crystalline ZrAlN₂ on top of a-ZrO₂ | ML-r²SCAN (remark: a learned potential made the glass; this method failed a lab check) | Φm,eff 3.52 eV
largely disordered AlIr on top of a-HfSiO₄ | ML-r²SCAN (remark: a learned potential made the glass; this method failed a lab check) | Φm,eff 4.43 eV
crystalline W3MoN4 on amorphous HfO2 with 2 O/nm² between them | ML-r²SCAN (remark: a learned potential made the glass; this method failed a lab check) | Φm,eff 4.54 eV
crystalline Pb₃Al on top of a-ZrO₂ | ML-r²SCAN (remark: a learned potential made the glass; this method failed a lab check) | Φm,eff 3.85 eV